Machine-learning estimates, not calculations

Within surrogate HSE, a tungsten–calcium defect pair (W_Al–Ca_Al) in wurtzite AlN (P6_3mc) (remark: shallow levels aren't counted) is found to have a (−1/0) level's depth below the conduction band minimum of 1.21 eV. Within estimated HSE, a vacancy of N next to interstitial Ga in wurtzite GaN (P63mc) (remark: shallow levels aren't counted) is found to have a (+2/+3) level's depth below the conduction band minimum of 2.01 eV. S on O's site next to Si on O's site in bixbyite In2O3 (Ia-3) was studied in ML-predicted HSE (remark: shallow levels aren't counted), where its (+6/+8) level's depth below the conduction band minimum equals 2.09 eV. Within surrogate HSE, a manganese–iron defect pair (Mn_i–Fe_Zn) in wurtzite ZnO (remark: shallow levels aren't counted) is found to have a (+2/+3) level's depth below the conduction band minimum of 1.67 eV. An indium–iodine defect pair (In_Cd–I_Te) in zinc-blende CdTe (F-43m) was studied in ML-estimated HSE (remark: shallow levels aren't counted), where its (0/+2) level's depth below the conduction band minimum equals 0.14 eV. Within estimated HSE, a scandium–boron defect pair (Sc_Sn–B_Sn) in rutile SnO2 (remark: shallow levels aren't counted) is found to have a (+1/+2) level's depth below the conduction band minimum of 2.7 eV. Within ML-HSE, an antimony–arsenic defect pair (Sb_C–As_Si) in 4H-SiC (remark: shallow levels aren't counted) is found to have a (0/+2) level's depth below the conduction band minimum of 0.38 eV. Within ML-predicted HSE, a tungsten–nickel defect pair (W_Hf–Ni_Hf) in monoclinic HfO2 (remark: shallow levels aren't counted) is found to have a (−3/−2) level's depth below the conduction band minimum of 0.58 eV. An antimony–gallium defect pair (Sb_C–Ga_C) in cubic C (Fd-3m) was studied in estimated HSE (remark: shallow levels aren't counted), where its (+1/+2) level's depth below the conduction band minimum equals 3.99 eV. An aluminum–aluminum defect pair (Al_Si–Al_Hf) in tetragonal HfSiO4 (I4_1/amd) was studied in ML-predicted HSE (remark: shallow levels aren't counted), where its (−1/0) level's depth below the conduction band minimum equals 5.99 eV. Within estimated HSE, a potassium–vacancy defect pair (K_i–Vac_O) in α-BeO (remark: shallow levels aren't counted) is found to have a (0/+1) level's depth below the conduction band minimum of 2.88 eV. Within estimated HSE, an yttrium–indium defect pair (Y_La–In_La) in A-type La2O3 (remark: shallow levels aren't counted) is found to have a (−2/0) level's depth below the conduction band minimum of 0.64 eV. A fluorine–silver defect pair (F_i–Ag_Al) in theta-Al2O3 was studied in ML-estimated HSE (remark: shallow levels aren't counted), where its (−2/−1) level's depth below the conduction band minimum equals 4.26 eV. A sulfur–manganese defect pair (S_O–Mn_Ge) in alpha-quartz GeO2 was studied in ML-predicted HSE (remark: shallow levels aren't counted), where its (−1/0) level's depth below the conduction band minimum equals 1.7 eV. A lithium–tellurium defect pair (Li_i–Te_Si) in diamond cubic Si was studied in surrogate HSE (remark: shallow levels aren't counted), where its (+1/+2) level's depth below the conduction band minimum equals 0.8 eV. Within estimated HSE, a silicon–carbon defect pair (Si_O–C_O) in ceria (CeO2) (Fm-3m) (remark: shallow levels aren't counted) is found to have a (−2/0) level's depth below the conduction band minimum of 0.41 eV. Within ML-estimated HSE, Ca on Mg's site next to S on O's site in MgO (Fm-3m) (remark: shallow levels aren't counted) is found to have a (+3/+4) level's depth below the conduction band minimum of 6.4 eV. A vacancy–boron defect pair (Vac_Si–B_Si) in alpha-quartz SiO2 (P3_221) was studied in ML-predicted HSE (remark: shallow levels aren't counted), where its (−1/0) level's depth below the conduction band minimum equals 5.15 eV. Within ML-HSE, Si on Se's site next to Sr on W's site in 2H-WSe2 (P63/mmc) (remark: shallow levels aren't counted) is found to have a (−2/−1) level's depth below the conduction band minimum of 0.51 eV. Within estimated HSE, a vacancy–nitrogen defect pair (Vac_Hf–N_O) in monoclinic ZrHfO4 (Pc) (an ordered alloy) (remark: shallow levels aren't counted) is found to have a (+1/+3) level's depth below the conduction band minimum of 3.69 eV. Within ML-estimated HSE, Fe on Zr's site next to Hf on Zr's site in ZrSiO4 (I41/amd) (remark: shallow levels aren't counted) is found to have a (+1/+2) level's depth below the conduction band minimum of 6.3 eV. Within ML-predicted HSE, a tantalum–cadmium defect pair (Ta_Zn–Cd_Zn) in zinc-blende ZnS (F-43m) (remark: shallow levels aren't counted) is found to have a (0/+1) level's depth below the conduction band minimum of 0.5 eV. A lithium–vacancy defect pair (Li_i–Vac_Zr) in monoclinic ZrO2 was studied in ML-predicted HSE (remark: shallow levels aren't counted), where its (−3/−1) level's depth below the conduction band minimum equals 3.47 eV. Within estimated HSE, a lithium–strontium defect pair (Li_i–Sr_Ga) in β-Ga2O3 (remark: shallow levels aren't counted) is found to have a (0/+1) level's depth below the conduction band minimum of 3.56 eV.